compound	method	remark	Φ$_{Bn}$ [eV]
hexagonal WC(10-11)/zircon GdVO$_4$(100) stack	ML-r2SCAN+rVV10 with HSE06 band edges	this method failed a lab check; 4f levels left out	0.51
P-6m2 LiPd(10-10) on I-42d MgGeAs2(110)	ML-r2SCAN+rVV10 with HSE06 band edges	this method failed a lab check	0.72
Pm-3n Nb3Au(100) on I41/amd TiO2(101)	ML-r2SCAN+rVV10 with HSE06 band edges	this method failed a lab check	0.11
orthorhombic YSi(111)/trigonal GeO$_2$(10-10) stack	ML-r2SCAN+rVV10 with HSE06 band edges	this method failed a lab check	0.75